## BiMo2O7F [P-1]
ML-r²SCAN+rVV10 results
ΔE_f: -2.07 eV atom⁻¹

## melt-quenched amorphous Hf20.1Ta8.3Ti3.5O68.1
ML-r²SCAN+rVV10 results
remark: a learned potential made the glass
Young's modulus E: 132 GPa

## Ba4ZnBi4 [P42/nmc]
ML-r²SCAN+rVV10 results
estimated band gap E_g: 0.00 eV

## CaLa3O4Br3 [Pna21]
ML-r²SCAN+rVV10 results
estimated band gap E_g: 4.41 eV